# Surrogate-model predictions for possibly hypothetical materials

ML-r²SCAN+rVV10 run on YTaO4(11-1) (P2/c)/AgCu2PS4(010) (Pmn21) junction (remark: this method failed a lab check) finished: ideal work of separation (W_sep) = 0.6 J/m2
ML-r²SCAN+rVV10 and HSE06 run on CH5O3P [#154] finished: εs = 3.9
ML-r²SCAN with HSE06 band edges run on Ca3ZrGe2O9 [#14], Nb_Zr center, in the growth that favours it most (remark: further charges may be stable) finished: defect formation energy with EF halfway between the VBM and CBM = 0.1 eV
ML-r2SCAN run on Hf5Te3O [P63/mcm], (11-22) surface finished: E_vac − EF = 3.6 eV
ML-r2SCAN run on Y2AlBi2PtRh3 [#160] finished: plasma frequency = 3.0 eV
ML-r2SCAN run on SrTi2O3 (1 0 1) [#71] finished: E_vac − EF = 2.3 eV
ML-r²SCAN+rVV10, quasi-harmonic to first order run on Sn2Ge7Sb7P16N16 [#1] finished: αV/3 at 300 K (r2SCAN) = 6 10⁻⁶/K
ML-r2SCAN run on Ge24Se44Si32 glass (remark: a learned potential made the glass) finished: static dielectric constant = 12
ML-r2SCAN run on LiBrO3 [#62], at 300 K finished: kL (no isotope scattering) = 2.0 W m⁻¹ K⁻¹
ML-r²SCAN+rVV10 run on Sr2CuBa [#160] finished: bulk modulus K = 13 GPa
ML-HSE06 run on Ca5Zn3As28P42Au2 (1 0 2) [#62], from the bulk band edges finished: E_vac − E_VBM = 5.2 eV
ML-r²SCAN+rVV10 run on Al0.55W0.45O2.175 glass (remark: a learned potential made the glass) finished: formation energy = -2.6 eV/atom